Compound	Symmetry	Functional	Shear modulus [GPa]
rhombohedral Pu6Ni	#166	ML-r²SCAN	32